Estimates for ideal, clean interfaces

1. cubic K$_2$Te (111) with a hexagonal Os (0001) overlayer: surrogate r2SCAN+rVV10 (remark: this method failed a lab check: work of separation) work of separation 0.89 J/m²
2. cubic Pt (111) with a hexagonal Sr (0001) overlayer: surrogate r2SCAN+rVV10 work of separation 3.3 J/m²
3. cubic KCl (100) with a cubic V$_3$Sn (100) overlayer: surrogate r2SCAN+rVV10 (remark: this method failed a lab check: work of separation) work of separation 0.44 J/m²
4. Cu(001) on TiO2(110) (rutile structure): surrogate r2SCAN+rVV10 (remark: this method failed a lab check: a work of adhesion's change between two substrates) work of separation 1.4 J/m²
5. orthorhombic IrSi (101) with a cubic HoTl (110) overlayer: surrogate r2SCAN+rVV10 work of separation 2.77 J/m²
6. hexagonal Mg (0001) with a trigonal Ta$_2$N (0001) overlayer: surrogate r2SCAN+rVV10 work of separation 3.11 J/m²
7. trigonal Er$_2$O$_2$Se (0001) with a tetragonal CaZnF$_4$ (112) overlayer: surrogate r2SCAN+rVV10 work of separation 1.44 J/m²
8. film of Ru (0001) on B-terminated AlB$_2$ (0001): surrogate r2SCAN+rVV10 (remark: this method has passed no lab check, and failed one on pairs that react) work of separation 4.25 J/m²
9. Fm-3m Co(100) on I4/mmm Rb2CaH4(001): surrogate r2SCAN+rVV10 (remark: this method failed a lab check: work of separation) work of separation 0.66 J/m²
10. film of Ta (110) on BiOCl (001): surrogate r2SCAN+rVV10 (remark: this method failed a lab check: a work of adhesion's change between two substrates) work of separation 0.72 J/m²
11. monoclinic Ni$_3$Sn$_4$ (001) with a cubic Ni (111) overlayer: surrogate r2SCAN+rVV10 work of separation 3.21 J/m²
12. P63/mmc ZrNi3(10-10) on R3m NiS(11-20): surrogate r2SCAN+rVV10 work of separation 3 J/m²